Machine-learning estimates, not calculations

We ran ML-predicted r2SCAN+rVV10 on Mg(10-10) covered by Nb6C5(11-1) and found that its work of separation per unit area is 2.99 J m-2.
We ran ML-predicted r2SCAN+rVV10 on K(110) covered by Pr(0001) and found that its work of separation per unit area is 0.59 J m-2.
We ran ML-predicted r2SCAN+rVV10 on SrAgP(10-10) covered by NiB(110) (remark: this method failed a lab check: work of separation) and found that its work of separation per unit area is 1.58 J m-2.
We ran ML-predicted r2SCAN+rVV10 on Fm-3m Al(111) on P4/mmm MnPt(001) and found that its work of separation per unit area is 3.95 J m-2.
When P-3m1 Ni2In3(0001) on I-42d CuPN2(100) is calculated with ML-predicted r2SCAN+rVV10 (remark: this method failed a lab check: work of separation), the work of separation per unit area is 2.82 J m-2.
When a film of Pb(001) on GeO2(101) (rutile structure) is calculated with ML-predicted r2SCAN+rVV10 (remark: this method failed a lab check: a work of adhesion's change between two substrates), the interface separation energy is 0.7 J m-2.
We ran ML-predicted r2SCAN+rVV10 on CaZnF4(112) covered by TiSi(001) (remark: this method failed a lab check: work of separation) and found that its work of separation per unit area is 1.39 J m-2.
We ran ML-predicted r2SCAN+rVV10 on YGe(010) covered by IrGe4(10-10) and found that its work of separation per unit area is 2.11 J m-2.
We ran ML-predicted r2SCAN+rVV10 on CsF(100) covered by bcc W(110) (remark: this method failed a lab check: work of separation) and found that its work of separation per unit area is 0.32 J m-2.
When I-43d Cu15Si4(100) on Fm-3m SrTe(100) is calculated with ML-predicted r2SCAN+rVV10 (remark: this method failed a lab check: work of separation), the work of separation per unit area is 1.01 J m-2.
When PtSe2(0001) covered by Hf2Ge(112) is calculated with ML-predicted r2SCAN+rVV10, the work of separation per unit area is 2.08 J m-2.
When a film of Os(0001) on Sr-terminated SrSnO3(010) (orthorhombic perovskite structure) is calculated with ML-predicted r2SCAN+rVV10 (remark: this method failed a lab check: a work of adhesion's change between two substrates), the interface separation energy is 0.89 J m-2.
When PbTi3O7(100) covered by Ti6Ge5(010) is calculated with ML-predicted r2SCAN+rVV10 (remark: this method failed a lab check: work of separation), the work of separation per unit area is 1.42 J m-2.
We ran ML-predicted r2SCAN+rVV10 on ScAl3C3(0001) covered by tetragonal MoO2(101) (remark: this method failed a lab check: work of separation) and found that its work of separation per unit area is 2.22 J m-2.
When a film of Ca(001) on B2O3(01−11) (trigonal boria structure) is calculated with ML-predicted r2SCAN+rVV10 (remark: this method failed a lab check: a work of adhesion's change between two substrates), the interface separation energy is 0.79 J m-2.
We ran ML-predicted r2SCAN+rVV10 on LaSeF(0001) covered by CuAl2(110) (remark: this method failed a lab check: work of separation) and found that its work of separation per unit area is 1.12 J m-2.